Machine-learning estimates, not calculations

## HfSiO4 in I41/amd, complex of a Sc atom occupying a Hf site and a H interstitial
ML-HSE06 results
remark: shallow levels aren't counted
transition level below conduction band (0/-2): 1.97 eV

## 4H-SiC, single Sn atom replacing Si with Pd at a site normally held by Si as its nearest neighbour
surrogate HSE06 results
remark: shallow levels aren't counted
E_C − ε(+1/0): 2.88 eV

## HfZrO4 in Pc, Ca_Hf substitutional defect and the Na_Hf substitutional defect side by side, an ordered alloy
ML-predicted HSE06 results
remark: shallow levels aren't counted
transition level below conduction band (-2/-3): 4.05 eV

## cubic diamond (C), aluminum substituting for carbon next to substitutional antimony on the carbon sublattice
surrogate HSE06 results
remark: shallow levels aren't counted
+2/+1 thermodynamic level below the CBM: 3.82 eV

## tungstenite (WS2) in P63/mmc, nearest-neighbor pair of a Co_i interstitial and a beryllium atom occupying a tungsten site
ML-predicted HSE06 results
remark: shallow levels aren't counted
transition level below conduction band (-1/-2): 0.82 eV

## β-Ga2O3, O_i defect and the Sr_Ga substitutional defect side by side
ML-HSE06 results
remark: shallow levels aren't counted
0/-1 thermodynamic level below the CBM: 2.18 eV